Machine-learning estimates, not calculations

formula; functional; remark; separation work [J m⁻²]
orthorhombic Pd₂B(101) on top of tetragonal AlGaAs₂(100) [zincblende (110)]; ML-estimated r2SCAN+rVV10; this method failed a lab check: work of separation; 1.6
rhombohedral Sr₃P₂O₈(011̄2) on top of pyrochlore Gd₂Sn₂O₇(110); ML-estimated r2SCAN+rVV10; -; 1.17
hexagonal Nb₂GaC(101̄0) on top of rhombohedral YOF(0001); ML-estimated r2SCAN+rVV10; this method failed a lab check: work of separation; 0.67
cubic RuAl(110) on top of cubic Nb₃Sn(110); ML-estimated r2SCAN+rVV10; -; 4.69